crystal & symmetry & functional & onset of direct absorption at 10 per μm [eV] \\
\hline
ZnNiGeO$_4$ & #63 & ML-r2SCAN+U shifted to the HSE06 gap & 5.09 \\